Surrogate-model predictions for real and hypothetical materials (not simulated directly)

Formula, Symmetry, Case, Functional, Remark, Result
amorphous W92P4Ga4, -, -, ML-r²SCAN, a learned potential made the glass, density 16.65 g/cm³
amorphous Ti0.6Al0.4O1.8/GaN stack, -, -, ML-r²SCAN with hybrid band edges, a learned potential made the glass; this method failed a lab check, electron barrier 1.09 eV
CdMgS (93.75% Cd)/InAlP (68.75% In) heterostructure on a (001) InP substrate, -, -, ML-HSE06 with spin–orbit coupling, this method failed a lab check, electron barrier from the first layer into the second 0.60 eV
"Co-B-Si metallic glass (20 at.% B and 7 at.% Si, balance Co)", -, -, ML-r²SCAN, a learned potential made the glass; the modulus is about 15% above a fully relaxed glass's, Young's modulus 184 GPa
HfNb2Si6, C222, (010) surface plane, ML-r²SCAN, -, work function 3.87 eV
SnZrGe2O8, I-4m2, -, ML-r²SCAN, without LO-TO splitting, top optical phonon 884 cm-1
Mg5Zn7CdTe5Se8, P1, "neutral Zn monovacancy, Zn-rich chemical potentials", ML-r²SCAN, -, defect formation energy 3.01 eV
WSe2Cl12, Fdd2, -, ML-r²SCAN+U+rVV10, -, mean electron mass 8.2 m_e